Estimated by a model fitted to DFT

Compound	Method	Ideal work of separation [J/m²]
cubic K2SnCl6(100)/monoclinic HfZrO4(001) [ferroelectric hafnia (100)] stack	ML-r2SCAN+rVV10	0.37